# Surrogate-model predictions for materials that may not exist

ML-r2SCAN run on Ta3Mn6BIrW4 (Amm2, No. 38) finished: average speed of sound = 3.32 km s⁻¹
ML-r2SCAN run on Sc3Mg3Ag2 (P-62m, No. 189) finished: average speed of sound = 2.55 km s⁻¹
ML-r2SCAN run on Li2O2 (P-62m, No. 189) finished: average speed of sound = 5.20 km s⁻¹
ML-r2SCAN run on V2Zn2BiSb (Pm, No. 6) finished: average speed of sound = 2.51 km s⁻¹